Estimates for ideal, clean interfaces

{"formula": "Pbcn FeAl3Si2(001) on P-6m2 MoC(10-10)", "xc": "ML-estimated r2SCAN+rVV10", "work of interfacial separation [J m-2]": 3.41}
{"formula": "Cmcm ScSi(111)/P-3m1 SrMg2As2(10-11) interface", "xc": "ML-estimated r2SCAN+rVV10", "remark": "this method failed a lab check: work of separation", "work of interfacial separation [J m-2]": 0.99}